Machine-learning estimates, not calculations

o-HfO2 [Pca21], nearest-neighbor pair of Ti in place of one Hf atom and Ag substituting for Hf by surrogate HSE06 -> binding energy (positive if they attract) (Fermi level at the host's own trapped hole's level) 0.06 eV
alpha-Al2O3 [R-3c], Fe_Al-Hf_Al complex by ML-estimated HSE06 -> complex binding energy, Fe_Al(-2) + Hf_Al(-1) → Fe_Al–Hf_Al(-3) 0.83 eV
quartz-type GeO2, one Ag atom in place of a host Ge atom in the first coordination shell of As at a site normally held by Ge by ML-estimated HSE06 -> binding energy (positive if they attract) (Ag_Ge(-2) + As_Ge(+1) → Ag_Ge–As_Ge(-1)) 1.81 eV
wurtzite GaN [P63mc], magnesium substituting for gallium next to interstitial chromium by ML-estimated HSE06 -> reaction energy gain for Mg_Ga(-1) + Cr_i(+1) → Mg_Ga–Cr_i(0) 0.9 eV
zinc-blende GaP, nearest-neighbor pair of O in place of one P atom and an As_Ga substitution by surrogate HSE06 (remark: shallow levels aren't counted) -> transition level below conduction band (+1/0) 0.68 eV
CaF2 [Fm-3m], N occupying one F site paired with the F vacancy at nearest-neighbour distance by ML-estimated HSE06 (remark: shallow levels aren't counted) -> thermodynamic +2/+1 level above the valence band 2.56 eV
In2O3 [Ia-3], Cl_O bound to a nearest-neighbour O vacancy in the +1 charge state, bixbyite by surrogate r2SCAN -> hopping barrier for long-range diffusion 2.69 eV
4H-SiC [P63mc], H_i-Li_i complex by ML-estimated HSE06 -> binding energy (positive if they attract) (H_i(-1) + Li_i(+1) → H_i–Li_i(0)) 1.2 eV
rock-salt MgO, 1NN complex of one Cr atom in an interstitial position with substitutional Al on the Mg site by ML-HSE06 -> binding energy (positive if they attract) (Al_Mg(+1) + Cr_i(0) + e⁻ → Al_Mg–Cr_i(0)) 0.62 eV
hafnon (HfSiO4), Ge_Hf substitutional defect and Cl occupying one O site side by side by ML-predicted HSE06 (remark: shallow levels aren't counted) -> transition level above valence band (+2/+1) 0.01 eV
monoclinic ZrO2 [P21/c], complex of C substituting for O and interstitial N by estimated HSE06 (remark: shallow levels aren't counted) -> transition level above valence band (+2/+1) 2.96 eV
wurtzite AlN, nearest-neighbour pair of C substituting for N and Mn occupying one Al site by ML-predicted HSE06 -> binding energy of the complex formed via C_N(-1) + Mn_Al(-1) → C_N–Mn_Al(-2) -0.81 eV
germanium, nearest-neighbour pair of F at a site normally held by Ge and Sn on the Ge sublattice by ML-estimated HSE06 -> defect-pair binding energy for F_Ge(-1) + Sn_Ge(0) → F_Ge–Sn_Ge(-1) 0.74 eV
2H-MoS2, complex of a Ni_Mo substitution and a Ta atom occupying a Mo site by ML-predicted HSE06 -> Fermi-level-dependent binding energy at the conduction band's bottom -0.83 eV
α-quartz SiO2 [P3221], Fe_i-K_i complex by estimated HSE06 (remark: shallow levels aren't counted) -> ε(+2/+1) referenced to the valence band edge 3.15 eV
zinc-blende ZnTe, nearest-neighbour pair of Sc substituting for Zn and substitutional Ge on the Zn site by ML-predicted HSE06 (remark: shallow levels aren't counted) -> ε(+1/-1) above the valence band maximum 2.02 eV